Estimated by a model fitted to DFT

| formula | functional | remark | work of separation W_sep [J/m^2] |
|---|---|---|---|
| orthorhombic RuB2(100)/SnSe(100) [Pnma] stack | ML-estimated r²SCAN+rVV10 | this method failed a lab check: work of separation | 1.27 |